Estimates, from a fitted model

For each compound: ML-estimated dielectric constant; ML-estimated bulk modulus B [GPa]
barium lanthanum gallium oxide Ba₂LaGaO₆ (space group R3̄) is 22, 120
Na0.3K0.7ZnPO4 is 6.8, 40
strontium titanium nickel oxide Sr₂Ti₂NiO₇ is 28, 130
tin chloride SnCl₄ is 4.5, 8
Hg₀.₉₃₄Ba₂CuO₄.₀₉Se₀.₀₂ is 13, 73
Sr4ErBi3O10 is 21, 61
KCo0.41Zn0.59F3 (space group Pm-3m) is 7.2, 79
Li2La3V9O28 is 12, 73